These calculated values have been blurred a little, so none is exact.

With exchange and correlation described by approximate r2SCAN (VASP, unrelaxed, k points: 2, spin orbit: False), the E_seg relative to the bulk for In_Si at the a-Ti₀.₃₃(Si,Ge)0.67/Si₀.₅Ge₀.₅ contact (sample 4, plane 2, site 1, neighbours: 1 Ge, 3 Si) is -0.98 eV.
Note that the approximate HSE06 + spin-orbit coupling E_seg relative to the bulk for sample 14 of the contact of amorphous Ti₀.₅₀Si₀.₅₀ on silicon with Si replaced by Ga at plane 3, site 1 (4 Si neighbours) (remark: the film changed) is -1.43 eV.
Using approximate HSE06 + spin-orbit coupling, we find that the E_seg relative to the bulk for sample 1 of silicon contacted by amorphous Ti₀.₃₃Si₀.₆₇ with the Si atom at site 1 of plane 1 (adjacent to 2 Ti and 3 Si) replaced by S is -1.87 eV.
What does approximate r2SCAN (VASP, relaxed) give for the E_seg relative to the bulk of Sb for Si in plane 4 (site 1, with 4 Si as neighbours) at a contact of amorphous Pt0.50Si0.50 on Si, sample 1? -0.40 eV.
Result for phosphorus replacing silicon at site 2, surrounded by 1 Ti, 2 Ge and 2 Si, in an amorphous Ti₀.₅₀(Si,Ge)0.50 film contacting Si₀.₅Ge₀.₅ (sample 15), approximate r2SCAN (VASP, relaxed) level, E_seg relative to the bulk: about -0.75 eV.
If approximate HSE06 + spin-orbit coupling is used for Se_Si in the film at the a-Ti₀.₅₀Si₀.₅₀/Si interface (sample 6, site 4, neighbors: 6 Ti, 1 Si), the resulting E_seg relative to the bulk is -2.91 eV.
Method: approximate HSE06 + spin-orbit coupling; property: E_seg relative to the bulk; structure: sample 4 of the contact of amorphous Ni₀.₅₀Si₀.₅₀ on silicon with Si replaced by Se at plane 2, site 2 (4 Si neighbours); value: -1.72 eV.
The approximate HSE06 + spin-orbit coupling value of the E_seg relative to the bulk for Sn in a void of the film (site 1, with 1 Ti and 8 Si as neighbours) at a contact of amorphous Ti0.50Si0.50 on Si, sample 1 is about 0.15 eV.
The approximate r2SCAN (VASP, relaxed) number for the E_seg relative to the bulk of sample 14 of the contact of amorphous Ti₀.₅₀Si₀.₅₀ on silicon with Si replaced by B at plane 5, site 1 (4 Si neighbours) is about -0.57 eV.
With the approximate HSE06 + spin-orbit coupling functional, the E_seg relative to the bulk for C for Ge in plane 1 (site 3, with 4 Ti, 2 Ge and 1 Si as neighbours) at a contact of amorphous Ti0.50(Si,Ge)0.50 on Si0.5Ge0.5, sample 4 works out to about -0.38 eV.
